Values estimated by a neural network for real and hypothetical materials:

ML-r2SCAN+rVV10 with HSE06 band edges run on interface between Rh(001) and Y2SiO5(−111) finished: electron barrier = 3.35 eV
ML-r2SCAN+U run on SrLaCrO4 in I4mm finished: predicted band gap = 2.53 eV
ML-HSE06 run on non-crystalline silicon lanthanum titanium oxynitride (Si0.72La0.23Ti0.05O1.043N0.561) (remark: a learned potential made the glass) finished: predicted gap with tail states = 3.71 eV
ML-r2SCAN run on BiAl2Se4 in P4/nnc finished: hole mass = 1.81 m_e
ML-RPBE run on Ag7Te in Fm-3m, (331) surface finished: adsorption energy of OH by RPBE = 0.62 eV
ML-r2SCAN+rVV10 run on Ba5PdHf4O14 (211) surface in P4/m finished: surface energy = 1.58 J/m2
ML-r2SCAN+rVV10 with HSE06 band edges run on Pnma SrH2(011)/Cc BiScO3(010) finished: valence offset (film less substrate) = 0.75 eV
ML-HSE06 run on In2AlN3 in Cmc21, In-site Sn (Sn_In) (remark: further charges may be stable) finished: transition level above valence band (+1/0) = 2.05 eV
ML-r2SCAN+U run on YTi3O6 in Pnnm finished: electron effective mass = 3.0 m_e
an ML model of the study of a defect (r2SCAN+rVV10, against HSE06's band edges) run on Cu2HgSiTe3Se in Cm, H at an interstitial site (H_i) (remark: further charges may be stable) finished: defect's formation energy in mid-gap, under the growth that favours it = 1.66 eV
ML-r2SCAN+U on a learned potential's paths run on copper manganite (CuMn2O4) in P-1, O vacancy hopping, ion charge: -2, path: the easiest finished: migration barrier = 0.88 eV
ML-HSE06+SOC run on MgSe/AlAsSb (Sb content 37.5%) heterojunction, pseudomorphic on GaAs(001) (remark: this method failed a lab check) finished: hole barrier from the first layer into the second = -2.11 eV
ML-r2SCAN+rVV10 run on C16H13F6N5S in P1 finished: hole mass = 12.3 m_e
ML-r2SCAN run on BeIn4Se7 (100) surface in C2 finished: surface energy = 0.45 J/m2
ML-r2SCAN run on Tb5ThZr3B12Ru3 in P1 finished: plasma frequency = 1.74 eV
ML-r2SCAN run on AlV2N3 in R-3m finished: predicted band gap = 0.00 eV
ML-r2SCAN+rVV10 with HSE06 band edges run on 1L-MoSi2N4 on a TiC(100) electrode (remark: this method failed a lab check) finished: electron barrier = 0.77 eV
ML-r2SCAN with hybrid band edges run on amorphous Sm0.6Fe0.4O1.3/GaN insulator-semiconductor interface (remark: a learned potential made the glass; this method failed a lab check; 4f levels left out) finished: electron barrier = 1.29 eV
ML-r2SCAN run on PtRh3C in Pm-3m finished: resistivity at 300 K = 25.6 μΩ cm
ML-r2SCAN run on YNi4In in F-43m, (100) surface finished: work function = 3.40 eV
ML-r2SCAN run on Ra2NiWO6 in C2 finished: static dielectric constant = 19.9
ML-r2SCAN run on interface between Re3W and amorphous HfO2 (remark: a learned potential made the glass) finished: unrelaxed work of separation = 2.85 J/m²
an ML model of the study of adsorption in HSE06 (starting from r2SCAN's structures) run on RaSr2(O2)3 (010) surface in P-1 finished: adsorption energy of CO by HSE06 = -0.74 eV
ML-r2SCAN run on In2MoO6 (116) surface in I41/acd finished: ionization potential = 7.31 eV
ML-r2SCAN+rVV10 run on YMo4N5 (102) surface in Pmma finished: surface energy = 2.39 J/m2
ML-r2SCAN+rVV10 run on B13H28C13Br4 in R3m finished: predicted band gap = 3.52 eV
ML-r2SCAN+U on a learned potential's paths run on Ba2CoSn2O7 in P-421m, Ba_i diffusion, ion charge: 2, path: the easiest finished: migration barrier = 0.67 eV
ML-r2SCAN+rVV10 run on Fm-3m SrF2(110)/C2/c CaAl4O7(100) interface (remark: this method failed a lab check) finished: work of separation = 1.03 J/m²
ML-r2SCAN with HSE06 band edges run on GdSi2/InAlAs2(001) Schottky contact (remark: this method failed a lab check; 4f levels left out) finished: electron barrier = 0.42 eV
ML-HSE06+SOC run on AlP/In0.1875Ga0.8125As on GaAs(001) (remark: this method failed a lab check) finished: hole barrier from the first layer into the second = -1.00 eV
an ML model of a dielectric-dependent hybrid+SOC run on KTaO3/LaGa0.5Sc0.5O3 heterojunction, pseudomorphic on SrTiO3(001) (remark: this method failed a lab check) finished: electron barrier from the first layer into the second = 3.04 eV
ML-HSE06 run on PdGeO4 in C2/m, Pd-site Cr (Cr_Pd) (remark: further charges may be stable) finished: transition level above valence band (0/-1) = 1.69 eV